Br2Fe (Pnna, #52) by ML-r2SCAN and r2SCAN+rVV10 -> static εr 7.1
CO7Sc2Si (Aea2, #41) by ML-DFT (r2SCAN) -> static εr 11.8
RbK(OH)2 (I4/m) by ML-DFT (r2SCAN) -> static εr 8.8
TiSnSe4 (Cmc21) by ML-r2SCAN and r2SCAN+rVV10 -> static εr 18.8